compound & theory & remark & ideal work of separation (W_sep) [J m-2] \\
\hline
film of hexagonal perovskite Ba5Nb4O15(0001) on orthorhombic MoP2(111) & ML-r2SCAN+rVV10 & this method failed a lab check & 0.7 \\